Machine-learning estimates, not calculations

## 4H-SiC (P63mc), S on C's site next to Sr on Si's site
ML-estimated HSE06 hybrid DFT results
E_b (E_F at the CBM, isolated defects minus complex): 1.58 eV

## 2H-tungsten diselenide (P6_3/mmc, no. 194), Lu-for-W substitution neighboring interstitial N
estimated HSE06 hybrid DFT results
E_b ((Lu_{W}-N_{i})⁻ formed from Lu_{W}⁻ + N_{i}⁰, isolated defects minus complex): 1.14 eV